Values estimated by a neural network for possibly hypothetical materials.

## Ba8Hf3Sb4O24 [I4/mmm], at 300 K
ML-r²SCAN results
κL (isotopically pure): 4.9 W/m·K

## CdMnGa4Se8 [No. 65], 300 K
ML-r2SCAN+rVV10 results
κL (isotopically pure): 3.3 W/m·K

## LaCoInO5 [P42/m], at 300 K
ML-r2SCAN+U results
κL (isotopically pure): 5.5 W/m·K

## Li2GdSc3Zn3O10 [P21], at 300 K
ML-r²SCAN results
κL (isotopically pure): 4.9 W/m·K